# Learned estimates of DFT results for real and hypothetical materials (not calculations)

ML-DFT (r2SCAN) run on Ca3Cu2Ni8Bi6Pd15 [R-3m] finished: formation energy from the elements = -0.3 eV atom⁻¹
ML-DFT (r2SCAN) run on La3LuO6 [P-6m2, no. 187] finished: formation energy from the elements = -3.7 eV atom⁻¹
ML-DFT (r2SCAN) run on Na2NiSnSe4 [P2/m, no. 10] finished: formation energy from the elements = -0.8 eV atom⁻¹
ML-DFT (r2SCAN) run on crystalline Mo3AlC4 on amorphous HfO2 (remark: a learned potential made the glass) finished: work of separation W_sep without relaxation = 2.0 J/m^2
ML-hybrid DFT (HSE06) run on Zn2SnSiP4 [I-4, no. 82], Co-on-Si substitution (remark: further charges may be stable) finished: (+1/0) donor level above the valence band = 0.1 eV
ML-DFT (r2SCAN) run on fcc platinum, dilute Ru solute finished: solution energy E_sol (elemental solute reference) = -0.1 eV
ML-r2SCAN+rVV10 run on BaLaAgTe2S (130) [Cmcm, no. 63], from the bulk band edges finished: E_vac − E_VBM = 4.4 eV
ML-HSE06 + SOC run on Ga0.75In0.25As/In0.9375Al0.0625As0.6875Sb0.3125, strained to InP (001) (remark: this method failed a lab check) finished: E_v(In0.25Ga0.75As) - E_v(In0.9375Al0.0625As0.6875Sb0.3125) = -0.4 eV
ML-r2SCAN+rVV10 run on interface between Cu(111) and KBr(110) (remark: this method failed a lab check) finished: interfacial cleavage energy = 0.5 J/m^2
ML-DFT (r2SCAN) run on MgPt2Ge [Fm-3m], Ge and Mg on each other's sites, charge: 0 finished: energy cost of swapping two nearby atoms = 0.3 eV
ML-DFT (r2SCAN) run on ZrAl3/CdTe(001) finished: energy per unit interface area = 0.8 J/m^2
ML-r2SCAN+rVV10 run on interface between RuAl(110) and Si-terminated CoSi(111) (remark: this method failed a lab check) finished: interfacial cleavage energy = 3.9 J/m^2
ML-r2SCAN+rVV10 run on cubic Au(111)/tetragonal Ni3P(110) interface (remark: this method failed a lab check) finished: work of separation (WoS) = 2.3 J/m^2
ML-r2SCAN+U run on MgMnCr4O8 [F-43m] finished: modulus of rigidity = 74 GPa
ML-DFT (r2SCAN) run on SnGe15Si8 (001) [P-42m, no. 111] finished: E_vac − E_VBM = 4.9 eV
ML-DFT (r2SCAN) run on RuSr on amorphous Al2O3 (remark: a learned potential made the glass) finished: work of separation W_sep without relaxation = 2.0 J/m^2